At the ML-DFT-r2SCAN level, calcium in copper at 550 K shows a free energy of grain boundary segregation of -1.38 eV.